ML-r²SCAN+rVV10 predicts that thallium (0001) on orthorhombic perovskite-structured lanthanum scandate (100) (remark: this method failed a lab check) has a separation work of 0.6 J m⁻².

ML-DFT (PBEsol) gives Ca24Al2Zn4Ga2Au (P63/mmc) a shear elastic modulus of 15 GPa.

ML-r²SCAN+rVV10 with HSE06 band edges gives monolayer ZrS2 on Bi(01-12) (remark: this method failed a lab check) an electron barrier height of 0.3 eV.

ML-r2SCAN meta-GGA gives Na and Li on each other's sites in Na4Li9Np8Sn3Se24 (R-3m) (charge: 0) a site-exchange energy for two neighboring atoms of -0.1 eV.

ML-HSE06 hybrid DFT predicts that Si on N's site in C9H7AgN2 (P21) (remark: further charges may be stable) has a (0/1-) level relative to the valence band maximum of 2.0 eV.

ML-r2SCAN meta-GGA gives Sc4BN5 (Pca21) a static k value of 29.

ML-RPBE gives the Sr5Au2Ga (210) surface (I4/mcm) a RPBE ΔE_ads(*H) of -0.5 eV.

ML-r2SCAN meta-GGA gives zirconium disilicide in contact with zinc oxide (10-10) an interfacial energy per unit area (γ_int) of -1.5 J m⁻².

ML-DD-RSH-CAM gives substitutional Ge on the As site (Ge_As) in beta-LiAsSe2 (remark: further charges may be stable) a (0/1-) level relative to the valence band maximum of 0.7 eV.

ML-r²SCAN+rVV10 with HSE06 band edges gives N on S's site in CsNdSiS4 (P212121) (remark: further charges may be stable; 4f levels left out) a (0/1-) level relative to the valence band maximum of 1.2 eV.

ML-r2SCAN meta-GGA gives melt-quenched amorphous Fe-Ni-B-Zr (7 at.% Ni, 5 at.% B and 1 at.% Zr, balance Fe) (remark: a learned potential made the glass) a mass density ρ_m of 7.6 g/cm3.

ML-r²SCAN with HSE06 band edges predicts that NbRh in contact with zinc oxide (000-1) (remark: this method failed a lab check) has an electron barrier height of 0.0 eV.